Output of a DFT surrogate for known or invented materials:

Mn3Pt (P4/mmm) | ML-DFT (r2SCAN) | incompressibility 125 GPa
NiPd6InTe (R-3m) | ML-DFT (r2SCAN) | E_f -0.3 eV/atom
Zr4C5 (31-2) (C2/m) | ML-DFT (r2SCAN) | electron work function 3.5 eV
a-Si0.12Sb0.21Se0.67 | an ML model of a learned potential | density 4.4 g/cm^3
amorphous SiO2/HfO2 gate stack with 10.9×10¹⁴ cations/cm² in its 50% Eu–50% V oxide dipole layer | ML-DFT (r2SCAN) (remark: a learned potential made the glass; this method failed a lab check; the HfO2 is largely crystalline) | ΔVt -0.27 V
Na2Ge2O5 (I-42m) | ML-r2SCAN+rVV10 | incompressibility 54 GPa
Y5ScN6 (C2/m), H at an interstitial site | ML-DD-RSH-CAM (remark: further charges may be stable) | (+/0) level relative to the valence band maximum 1.1 eV
amorphous Sb22As15Se63 | ML-r2SCAN+rVV10 (remark: a learned potential made the glass) | formation energy -0.1 eV/atom
BaCaNd4ZnHgS10 (I4/mcm) | ML-DFT (r2SCAN) | incompressibility 66 GPa
Ba2Mg7In2P4Pd18 (C2/m) | ML-DFT (r2SCAN) | incompressibility 100 GPa
Sr3LaAsSe3 (100) (I-43m) | an ML model of the study of adsorption in HSE06 (starting from r2SCAN+rVV10's structures) | Ead of H using HSE06 0.9 eV
RhTa3Ru4 (112) (I4/mmm) | ML-DFT (r2SCAN) | electron work function 4.2 eV
Mg5TeS4 (I4/mmm) | ML-r2SCAN+rVV10 | elastic shear modulus 51 GPa
Cm AlGa3N4(010) [wurtzite (11-20)] on R-3c AlF3(01-12) | ML-r2SCAN+rVV10 with HSE06 band edges | valence-band offset (film minus the substrate) 4.5 eV
CaSnV2O8 (C2/m) | ML-DFT (r2SCAN) | high-frequency dielectric constant ε∞ 3.6
monolayer SnSe2 in contact with Rh(111) | ML-r2SCAN+rVV10 with HSE06 band edges (remark: this method failed a lab check) | barrier height ΦBn 0.1 eV
Zn4O3Cl2 (Cmc21) | ML-r2SCAN+rVV10 | E_f -1.5 eV/atom
a-Sb0.09Te0.36Se0.55 | ML-r2SCAN+D3 (remark: a learned potential made the glass) | estimated band gap excluding tail states 1.0 eV
FeNb4In3 (P4/mmm) | ML-DFT (PBEsol) | electron-phonon resistivity at 300 K 42 μΩ-cm
HfSi(210) [Pnma]/SrHBr(001) [P4/nmm] | ML-r2SCAN+rVV10 (remark: this method failed a lab check) | work per unit area to separate the interface into two free surfaces 0.4 J m⁻²
Co7Mg3 (C2/m) | ML-DFT (r2SCAN) | E_f 0.1 eV/atom
film of ZnSe(110) [F-43m] on Sm2O2Te(103) [I4/mmm] | ML-r2SCAN+rVV10 with HSE06 band edges (remark: 4f levels left out) | valence-band offset (film minus the substrate) -0.7 eV
Ba3Sr2Fe10Ge5Se18S12 (P1), temperature: 300 | ML-r2SCAN+rVV10 | direction-averaged phonon thermal conductivity of the isotopically pure crystal at room temperature from the Boltzmann transport equation with r2SCAN 0.5 W/(m K)
interface of In0.25Ga0.75As0.25P0.75 with Zn0.875Mg0.125S0.375Se0.5Te0.125, strained to In0.25Ga0.75As (001) | ML-HSE06 with spin–orbit coupling (remark: this method failed a lab check) | conduction-band offset (second layer minus the first layer) 0.1 eV